Estimates for ideal, clean interfaces

Within ML-r2SCAN+rVV10, tetragonal Ba2ZrO4 (001) on top of orthorhombic Ba2ZnAs2 (010) is found to have a work of separation of 0.51 J/m².
Within ML-r2SCAN+rVV10, Ru (0001)/Sn-terminated CaSnO3 (010) (remark: this method failed a lab check: a work of adhesion's change between two substrates) is found to have a work of separation of 2.34 J/m².
Fm-3m Ir(100) on R-3m CuAlO2(11-20) was studied in ML-r2SCAN+rVV10 (remark: this method failed a lab check: work of separation), where its work of separation equals 1.94 J/m².
Within ML-r2SCAN+rVV10, cubic CoO (100) on top of orthorhombic ZnCl2 (100) is found to have a work of separation of 0.79 J/m².
Within ML-r2SCAN+rVV10, Sr (001)/rutile-structured SiO2 (100) (remark: this method failed a lab check: a work of adhesion's change between two substrates) is found to have a work of separation of 0.87 J/m².
trigonal HfSe2 (0001) on top of hexagonal BaAgP (0001) was studied in ML-r2SCAN+rVV10, where its work of separation equals 0.61 J/m².
TaN (10-10) [P-6m2] on top of cubic MgAu (100) was studied in ML-r2SCAN+rVV10, where its work of separation equals 2.22 J/m².
orthorhombic InS (100) on top of cubic CsF (100) was studied in ML-r2SCAN+rVV10, where its work of separation equals 0.15 J/m².
R-3m TlBiTe2(0001) on Pnma GeSe(100) was studied in ML-r2SCAN+rVV10, where its work of separation equals 0.34 J/m².
tetragonal FePd (101) on top of monoclinic YNbO4 (010) was studied in ML-r2SCAN+rVV10 (remark: this method failed a lab check: work of separation), where its work of separation equals 0.77 J/m².
cubic ScS (100) on top of D03 LaMg3 (100) was studied in ML-r2SCAN+rVV10, where its work of separation equals 1.16 J/m².
Within ML-r2SCAN+rVV10, hexagonal WC (10-10) on top of tetragonal HgCdTe2 (001) [zincblende (100)] (remark: this method failed a lab check: work of separation) is found to have a work of separation of 0.53 J/m².
Within ML-r2SCAN+rVV10, hexagonal CuS (0001) on top of tetragonal WSi2 (001) is found to have a work of separation of 2.14 J/m².
C2/m Hf2Te(100) on P63/mmc Sr(0001) was studied in ML-r2SCAN+rVV10, where its work of separation equals 1.24 J/m².
hexagonal Pt2Si3 (10-10) on top of orthorhombic perovskite KNbO3 (100) was studied in ML-r2SCAN+rVV10 (remark: this method failed a lab check: work of separation), where its work of separation equals 0.69 J/m².
MoSi2-type OsAl2 (001) on top of tetragonal K2PdCl4 (001) was studied in ML-r2SCAN+rVV10, where its work of separation equals 1.8 J/m².
orthorhombic CoGe2 (201) on top of CrB-type TaB (111) was studied in ML-r2SCAN+rVV10, where its work of separation equals 3.22 J/m².
Within ML-r2SCAN+rVV10, orthorhombic CaAg (001) on top of NaCl-type KH (110) (remark: this method failed a lab check: work of separation) is found to have a work of separation of 0.84 J/m².
Within ML-r2SCAN+rVV10, P42/mnm IrO2(100) on P42/m PdS(101) (remark: this method failed a lab check: work of separation) is found to have a work of separation of 1.61 J/m².
hexagonal LiPd (10-11) on top of tetragonal Nb4N5 (100) was studied in ML-r2SCAN+rVV10, where its work of separation equals 2.01 J/m².
orthorhombic CuSe2 (010) on top of rhombohedral B6P (10-11) was studied in ML-r2SCAN+rVV10 (remark: this method failed a lab check: work of separation), where its work of separation equals 2.59 J/m².
I-42d AgGaS2(101) on I4/mmm Sm2O2Te(103) was studied in ML-r2SCAN+rVV10, where its work of separation equals 0.7 J/m².
Within ML-r2SCAN+rVV10, Cmcm HfSi2(010) on I4/mmm Hf3Te2(001) is found to have a work of separation of 1.56 J/m².
Within ML-r2SCAN+rVV10, R3m RbIO3(11-20) on Fm-3m ZrO2(110) is found to have a work of separation of 1.2 J/m².
rhombohedral Y2C (0001) on top of monoclinic ZnV2O6 (001) was studied in ML-r2SCAN+rVV10 (remark: this method failed a lab check: work of separation), where its work of separation equals 3.07 J/m².
Within ML-r2SCAN+rVV10, antifluorite Ir2P (100) on top of hexagonal VB2 (10-11) is found to have a work of separation of 5.02 J/m².
ε-Ni3N (0001) on top of cubic Ir (110) was studied in ML-r2SCAN+rVV10, where its work of separation equals 5.02 J/m².
D03-ordered Fe3Al (110) on top of trigonal HfTe2 (0001) was studied in ML-r2SCAN+rVV10, where its work of separation equals 0.85 J/m².
Sn (100)/CaF2 (110) was studied in ML-r2SCAN+rVV10 (remark: this method failed a lab check: a work of adhesion's change between two substrates), where its work of separation equals 0.35 J/m².
Within ML-r2SCAN+rVV10, I4/mmm NbPd3(001) on P6/mmm ZrB2(0001) is found to have a work of separation of 5.42 J/m².
Within ML-r2SCAN+rVV10, L21 Co2MnSn (100) on top of α-Al (100) is found to have a work of separation of 4.36 J/m².
Fd-3m HfW2(100) on P-43m Cu3NbS4(110) was studied in ML-r2SCAN+rVV10 (remark: this method failed a lab check: work of separation), where its work of separation equals 2.68 J/m².